Surrogate-model predictions for materials that may not exist (not calculations):

We ran ML-r2SCAN+rVV10 with HSE06 band edges on a Se-site vacancy (V_Se) in Bi3InSn2Se8 [C2/m] (remark: further charges may be stable) and found that its trap level E_t − E_v (0/+1) is 0.6 eV.
We ran ML-r2SCAN+rVV10 on tetragonal MnAl(001) on top of trigonal AgScSe2(10-10) (remark: this method failed a lab check) and found that its work of separation per unit area is 1.8 J/m2.
When the Li3PO4(110) (lithiophosphate structure)–W(110) interface is calculated with ML-r2SCAN+rVV10 with HSE06 band edges, the electron Schottky barrier is 4.2 eV.
When NbRu2Zr [P4/mmm] is calculated with ML-DFT (r2SCAN), the formation energy per atom is -0.5 eV atom⁻¹.
We ran ML-DFT (r2SCAN) on a largely disordered Ti3Ni gate electrode on amorphous Al2O3, interfacial oxygen 2 nm⁻² (remark: a learned potential made the glass; this method failed a lab check) and found that its effective work function (EWF) is 3.7 eV.
We ran ML-RPBE on BaW2O6(130) [Cmcm] and found that its DFT (RPBE) adsorption energy for H* is -0.1 eV.
We ran ML-DFT (r2SCAN) on a largely disordered AlY gate electrode on amorphous HfO2 (remark: a learned potential made the glass) and found that its work of adhesion W_ad for rigid separation is 3.3 J/m2.
We ran ML-HSE06 + SOC on Al0.3125Ga0.6875As0.75P0.25/GaP, strained to GaP (001) (remark: this method failed a lab check) and found that its valence band lineup (Al0.3125Ga0.6875As0.75P0.25 measured from GaP) is 0.4 eV.